These calculated values have been blurred a little, so none is exact

Formula	Space group	System	Theory	Remark	Result
alpha-quartz SiO2	P3221	C on O's site next to Mg on Si's site	approximate HSE06	C_O–Mg_Si(+2) has rearranged away from the named sites; C_O–Mg_Si(+2) may not be converged; the host may rearrange around Mg_Si(0)	binding energy (positive if they attract) (C_O(+2) + Mg_Si(0) → C_O–Mg_Si(+2)) 8.76 eV
ferroelectric orthorhombic HfO₂	-	V_Hf-V_O complex	approximate HSE06	the host may rearrange around v_Hf–v_O(+1); the host may rearrange around v_Hf–v_O(0)	transition level above valence band (+1/0) 1.46 eV